Learned estimates of DFT results for materials that may not exist:

compound, symmetry, system, method, remark, result
orthorhombic CuLiS, Pnma, Rh_Cu, ML-HSE06, further charges may be stable, trap level Et − Ev (+1/0) 0.4 eV
TiAl(101) bonded to NbSi2(11−21), -, -, ML-r2SCAN+rVV10, this method failed a lab check, work of separation W_sep 3.5 J m⁻²
CaTi0.5Ge0.5O3/K0.5Ag0.5TaO3 heterostructure on PbSnO3(001), -, -, an ML model of a dielectric-dependent hybrid with spin–orbit coupling, this method failed a lab check, conduction band offset ΔEc (positive if lower in CaTi0.5Ge0.5O3) -0.5 eV
bilayer SbRuS4, -, -, ML-r2SCAN+rVV10, this method failed a lab check, ideal work of separation 0.36 J m⁻²
monoclinic B10Gd3S19, C2/m, -, ML-r2SCAN, -, predicted VBM–CBM gap 0.5 eV
Zr6Al2Ga5Ni3Ir, P-3m1, (01-12) surface, ML-r2SCAN, -, E_vac − EF 4.0 eV
tetragonal Cu4Te4Zr, I-42m, -, ML-r2SCAN, -, optical permittivity ε_opt 10
Ge0.875Sn0.125/Si0.71875Ge0.1875Sn0.09375 heterostructure on Si0.03Ge0.97(001), -, -, ML-HSE06 with spin–orbit coupling, this method failed a lab check, valence band offset ΔEv (positive if lower in Si0.71875Ge0.1875Sn0.09375) 0.6 eV